Estimated by a model fitted to DFT

compound, functional, remark, result
Au(001)/TiSi(001), ML-r2SCAN+rVV10, "this method has passed no lab check, and failed one on pairs that react", work of interfacial separation per unit area 2.73 J m⁻²
cubic YbHg(100)/tetragonal SrO2(001) stack, ML-r2SCAN+rVV10, this method failed a lab check: work of separation, interface separation energy 7.38 J m⁻²
hexagonal LiPd(0001)/orthorhombic Cr3C2(001) stack, ML-r2SCAN+rVV10, -, interface separation energy 3.33 J m⁻²
B2 TbMg(100)/orthorhombic CoGe2(201) stack, ML-r2SCAN+rVV10, -, interface separation energy 3.09 J m⁻²
I-42d CuAlSe2(110) on P-3m1 SrZn2P2(10-11), ML-r2SCAN+rVV10, -, interface separation energy 0.54 J m⁻²
columbite CaNb2O6(010)/orthorhombic OsP2(010) stack, ML-r2SCAN+rVV10, -, interface separation energy 0.83 J m⁻²
orthorhombic Bi2O2S(011)/rhombohedral RbLaO2(0001) stack, ML-r2SCAN+rVV10, -, interface separation energy 0.65 J m⁻²
Au(111)/Nb2C(01−11), ML-r2SCAN+rVV10, "this method has passed no lab check, and failed one on pairs that react", work of interfacial separation per unit area 3 J m⁻²
fcc Pt(110)/hexagonal perovskite Ba5Nb4O15(0001) stack, ML-r2SCAN+rVV10, this method failed a lab check: work of separation, interface separation energy 0.95 J m⁻²
fcc Ac(111)/hexagonal CdS(10-10) stack, ML-r2SCAN+rVV10, this method failed a lab check: work of separation, interface separation energy 1.56 J m⁻²
orthorhombic HfSi(001)/trigonal BaZnO2(10-10) stack, ML-r2SCAN+rVV10, this method failed a lab check: work of separation, interface separation energy 2.66 J m⁻²
face-centered cubic Ag(111)/monoclinic Bi2O3(010) stack, ML-r2SCAN+rVV10, this method failed a lab check: work of separation, interface separation energy 0.53 J m⁻²
β-Mo2N(101)/tetragonal CrO2(110) stack, ML-r2SCAN+rVV10, -, interface separation energy 3.55 J m⁻²
hexagonal PtSn(10-10)/tetragonal TiAl3(001) stack, ML-r2SCAN+rVV10, -, interface separation energy 2.34 J m⁻²
P4/mmm NbIr(101) on P6422 TaSi2(0001), ML-r2SCAN+rVV10, -, interface separation energy 4.88 J m⁻²
cubic ZrC(100)/orthorhombic BaSiO3(001) stack, ML-r2SCAN+rVV10, this method failed a lab check: work of separation, interface separation energy 0.7 J m⁻²